Calculated results with some random noise added

When one N atom in place of a host O atom next to an interstitial H atom in monoclinic HfO2 is calculated with approximate HSE06, the ε(+2/0) above the valence band maximum is 1.37 eV.

When the C vacancy directly beside a single Al atom replacing Si in zinc-blende SiC is calculated with approximate HSE06, the +1/0 level relative to the VBM is 1.83 eV.